Estimated by a model fitted to DFT

Crystal & Symmetry & System & Theory & Result \\
\hline
HfZrO4 & Pc & Ga on Zr's site next to interstitial H, an ordered alloy & ML-HSE06 hybrid DFT & binding energy E$_b$ for Ga$_\text{Zr}^{-}$ + H$_\text{i}^{+}$ → (Ga$_\text{Zr}$-H$_\text{i}$)$^{0}$ (energy cost of separating the pair) 0.6 eV \\
monoclinic ZrO2 & P21/c & Hf on Zr's site next to In on Zr's site & ML-predicted HSE06 hybrid DFT & binding energy E$_b$ for neutral defects (energy cost of separating the pair) -0.02 eV \\